# Learned estimates of DFT results for materials that may not exist (not calculations)

We ran ML-r2SCAN on a film of La2Ni3 on 6H-SiC (000-1) and found that its interface energy E_int is 0.85 J/m2.

When a film of Ti3AlC2 on β-Ga2O3 (-201) is calculated with ML-r2SCAN, the interface energy E_int is -4.01 J/m2.

When a film of V2AlC on Ge (110) is calculated with ML-r2SCAN, the interface energy E_int is 0.66 J/m2.

We ran ML-r2SCAN on a film of HfSi on β-Ga2O3 (001) and found that its interface energy E_int is -1.50 J/m2.

We ran ML-r2SCAN on a film of Ni3B on Si (111) and found that its interface energy E_int is -0.10 J/m2.

When a film of VNi2Ga on Ge (100) is calculated with ML-r2SCAN, the interface energy E_int is 0.63 J/m2.

When a film of YAs on Ga2AsP (110) is calculated with ML-r2SCAN, the interface energy E_int is 0.77 J/m2.

When a film of Hf4CuSi4 on InAlP2 (001) is calculated with ML-r2SCAN, the interface energy E_int is 0.32 J/m2.

When Mg5Ga2 on diamond(001) is calculated with ML-r2SCAN, the interface energy E_int is 3.87 J/m2.

When a film of CrB on Si (110), with segregated Li is calculated with ML-r2SCAN, the interface energy E_int is 1.28 J/m2.

When Rh on 3C-SiC(110) is calculated with ML-r2SCAN, the interface energy E_int is 0.71 J/m2.

When a film of Yb on InGaAs2 (110) is calculated with ML-r2SCAN, the interface energy E_int is -2.95 J/m2.